Ge3Te3Zn in C2/m, #12 by ML-DFT (r2SCAN) → resistivity times mean free path 289 ×10⁻¹⁶ Ω m²
Br3H3La6P2 in Cmmm, #65 by ML-r2SCAN+rVV10 → permittivity at 633 nm (ε1) 3.0
As4MoTa in Cm, #8 by ML-DFT (r2SCAN) → cohesive energy 4.56 eV/atom
In0.3125Ga0.6875As0.9375P0.0625/Al0.0625Ga0.9375As interface, pseudomorphic on InP(001) by ML-HSE06 with spin–orbit coupling → predicted first layer's gap 0.65 eV
Ca7Ge3N2 in P21, #4 by ML-DFT (r2SCAN) → interband ε2 (0.75 eV) 5.9
Fe5Nb5Ru12V2 in P4/mmm, #123 by ML-DFT (r2SCAN) → lead of parallel spins over the best other order -17 meV per magnetic atom
Sc3Si6Ni6Ru3Rh4 in R-3m by ML-DFT (r2SCAN) → colour CIELAB (L*) 78.0
Ba3La2WO9 in P-3m1 by ML-DFT (r2SCAN) → predicted least direct gap slope with log volume 1.32 eV